Machine-learning estimates, not calculations

compound, theory, work of separation [J/m²]
film of orthorhombic Sb2S3(100) on cubic K2SiF6(110), surrogate r2SCAN+rVV10, 0.17